Sr2HfSnO6 [Fm-3m], at 300 K by ML-r²SCAN → lattice thermal conductivity κ_pure of isotopically pure material 4.5 W/m-K
orthorhombic Y₃Bi₅O₁₂ [Fmm2] by ML-r²SCAN → isotopically pure average lattice thermal conductivity at 300 K (r2SCAN, BTE) 1.73 W/m-K
trigonal Mg₃CdTa₂O₉ [P3̄m1] by ML-r²SCAN → isotopically pure average lattice thermal conductivity at 300 K (r2SCAN, BTE) 5.4 W/m-K
Ba2MgWO6 [Fm-3m] by ML-r²SCAN → isotopically pure average lattice thermal conductivity at 300 K (r2SCAN, BTE) 7.3 W/m-K
triclinic Zr₆Sc₂Ti₂Si₂O₂₃ [P1], at a temperature of 300 K by ML-r²SCAN → lattice thermal conductivity κ_pure of isotopically pure material 2.78 W/m-K
monoclinic LaOSe [P2₁/c], at a temperature of 300 K by ML-r²SCAN → lattice thermal conductivity κ_pure of isotopically pure material 2.61 W/m-K
tetragonal LiZn₂SbO₄ [I4̄2m], at a temperature of 300 K by ML-r²SCAN → lattice thermal conductivity κ_pure of isotopically pure material 6.8 W/m-K
triclinic BaSr₂PbTe₄ [P1̄], at a temperature of 300 K by ML-r²SCAN → lattice thermal conductivity κ_pure of isotopically pure material 1.48 W/m-K
MgBe2Te3 [Cc] by ML-r²SCAN → isotopically pure average lattice thermal conductivity at 300 K (r2SCAN, BTE) 17.6 W/m-K
rhombohedral AgBi₂ScTe₆ [R3], at a temperature of 300 K by ML-r²SCAN → lattice thermal conductivity κ_pure of isotopically pure material 0.64 W/m-K
tetragonal ThSiS₄ [I4₁/acd], at a temperature of 300 K by ML-r²SCAN → lattice thermal conductivity κ_pure of isotopically pure material 2.73 W/m-K
Cd4GaNbO8 [R3], at 300 K by ML-r²SCAN → lattice thermal conductivity κ_pure of isotopically pure material 2.76 W/m-K
SrSi2B2O8 [R-3m] by ML-r2SCAN+rVV10 → isotopically pure average lattice thermal conductivity at 300 K (r2SCAN, BTE) 8.2 W/m-K
tetragonal Ag₂BaSiTe₄ [I4̄2m] by ML-r²SCAN → isotopically pure average lattice thermal conductivity at 300 K (r2SCAN, BTE) 0.56 W/m-K
tetragonal BaIn₂SnAs₄ [I4/mcm], temperature: 300 by ML-r²SCAN → isotopically pure average lattice thermal conductivity at 300 K (r2SCAN, BTE) 1.91 W/m-K
orthorhombic CsVOF₃ [Pbam], at a temperature of 300 K by ML-r2SCAN+U → lattice thermal conductivity κ_pure of isotopically pure material 1.08 W/m-K
monoclinic CaZn₃O₄ [Pc] by ML-r²SCAN → isotopically pure average lattice thermal conductivity at 300 K (r2SCAN, BTE) 8.0 W/m-K
tetragonal AuZn₂AlTe₄ [I4̄2m] by ML-r2SCAN+rVV10 → isotopically pure average lattice thermal conductivity at 300 K (r2SCAN, BTE) 1.67 W/m-K
cubic K₂CeUO₆ [Fm3̄m], at a temperature of 300 K by ML-r²SCAN → lattice thermal conductivity κ_pure of isotopically pure material 4.3 W/m-K
monoclinic MnPtO₄ [C2/m], at a temperature of 300 K by ML-r2SCAN+U+rVV10 → lattice thermal conductivity κ_pure of isotopically pure material 111 W/m-K
orthorhombic KMgV₅Cd₆O₂₀ [Pnma], at a temperature of 300 K by ML-r²SCAN → lattice thermal conductivity κ_pure of isotopically pure material 1.14 W/m-K
monoclinic Ge₂Bi₃Sb₃Se₁₆ [P2], temperature: 300 by ML-r2SCAN+rVV10 → isotopically pure average lattice thermal conductivity at 300 K (r2SCAN, BTE) 0.55 W/m-K
triclinic Ba₃RaNbFeO₈ [P1̄], at a temperature of 300 K by ML-r2SCAN+U → lattice thermal conductivity κ_pure of isotopically pure material 1.49 W/m-K
CaInF5 [P21/c] by ML-r²SCAN → isotopically pure average lattice thermal conductivity at 300 K (r2SCAN, BTE) 1.56 W/m-K
monoclinic TmAgMo₂S₈ [C2/c] by ML-r²SCAN → isotopically pure average lattice thermal conductivity at 300 K (r2SCAN, BTE) 1.29 W/m-K
Ag2BeSnS4 [I-42m], at 300 K by ML-r2SCAN+rVV10 → lattice thermal conductivity κ_pure of isotopically pure material 1.27 W/m-K
FrSmO2 [P63/mmc] by ML-r²SCAN → isotopically pure average lattice thermal conductivity at 300 K (r2SCAN, BTE) 5.5 W/m-K
orthorhombic ordered Bi₂Se₁.₅S₁.₅ [Pnma], at a temperature of 300 K by ML-r²SCAN → lattice thermal conductivity κ_pure of isotopically pure material 0.94 W/m-K
rhombohedral CaNb₂O₃(VO₄)₂ [R3m], at a temperature of 300 K by ML-r²SCAN → lattice thermal conductivity κ_pure of isotopically pure material 1.92 W/m-K
trigonal BeGeTeO₆ [P3̄1c], at a temperature of 300 K by ML-r2SCAN+U → lattice thermal conductivity κ_pure of isotopically pure material 21.4 W/m-K
hexagonal AgSrPO₄ [P6₁], at a temperature of 300 K by ML-r²SCAN → lattice thermal conductivity κ_pure of isotopically pure material 1.04 W/m-K
AgGaAl4S8 [P-42m], at 300 K by ML-r²SCAN → lattice thermal conductivity κ_pure of isotopically pure material 3.6 W/m-K